Estimated by a model fitted to DFT

At the estimated DFT-HSE06 level, the Se–Ba complex (Se_O–Ba_Hf) in monoclinic HfO₂ shows a complex binding energy for Ba_Hf⁰ + Se_O²⁺ → (Ba_Hf-Se_O)²⁺ (positive = bound) of 3.12 eV. At the surrogate DFT-HSE06 level, diffusion of interstitial Ru in tetragonal ZrO₂ in P4₂/nmc (charge state +1) shows a migration barrier of 2.17 eV. According to ML-DFT-HSE06, the Si–I complex (Si_C–I_Si) in 4H-SiC (remark: shallow levels aren't counted) has a (0/+) CTL above the VBM of 2.53 eV. According to ML-predicted DFT-HSE06, the Cl–Sn complex (Clᵢ–Sn_Al) in sapphire (Al₂O₃) has a complex binding energy for Sn_Al⁺ + Clᵢ⁻ → (Sn_Al-Clᵢ)⁰ (positive = bound) of 1.01 eV.